Estimated by a model fitted to DFT

ML-predicted HSE06 gives the In_Al substitutional defect next to a single Mn interstitial in wurtzite AlN (space group P63mc) a charge-neutral pair binding energy of 0.15 eV. ML-HSE06 predicts that a complex of substitutional P on the O site and the N_O substitutional defect at nearest-neighbour separation in α-quartz SiO2 (space group P3221) has a Fermi-level-dependent binding energy at the conduction band's bottom of -0.53 eV. estimated HSE06 predicts that the W_Hf substitutional defect and the La-on-Hf substitution on neighbouring sites in polar orthorhombic HfO2 has a fixed-charge binding energy (q = 0) of 0.4 eV. surrogate HSE06 gives the Ga_Ge-C_i complex in germanium a neutral-state association energy of 0.88 eV. ML-estimated HSE06 predicts that a complex of substitutional Ti on the Sr site and Sn substituting for Ti at nearest-neighbour separation in antiferrodistortive SrTiO3 has a complex binding energy, Sn_Ti(0) + Ti_Sr(0) → Sn_Ti–Ti_Sr(0) of -0.06 eV. ML-estimated HSE06 predicts that Cd on Zn's site next to La on Zn's site in crystalline InGaZnO4, with Ga and Zn ordered in rows has a binding energy when E_F lies at the valence band's top of -0.13 eV. surrogate HSE06 predicts that Hf on Y's site next to Sc on Y's site in cubic Y2O3 (space group Ia-3) has an association energy for Hf_Y(+1) + Sc_Y(+1) → Hf_Y–Sc_Y(+2) of -0.1 eV. ML-estimated HSE06 predicts that Ba on Mg's site next to Mn on Mg's site in rock-salt MgO has an energy lowering upon pairing, Ba_Mg(0) + Mn_Mg(+2) → Ba_Mg–Mn_Mg(+2) of 0.32 eV. surrogate HSE06 gives Be on Zn's site next to interstitial Ni in zinc-blende ZnSe a Fermi-level-dependent binding energy at mid-gap of 0.21 eV. surrogate HSE06 gives a P_O substitution paired with a lithium atom at an interstitial site in β-Ga2O3 a Fermi-level-dependent binding energy at mid-gap of -0.07 eV. estimated HSE06 gives Sn on the C sublattice immediately neighbouring substitutional Al on the Si site in 4H-SiC a complex binding energy with E_F at mid-gap of -0.07 eV. ML-HSE06 gives a Fe atom at an interstitial site next to a Ni interstitial in silicon a Fermi-level-dependent binding energy at the valence band's top of 0.18 eV.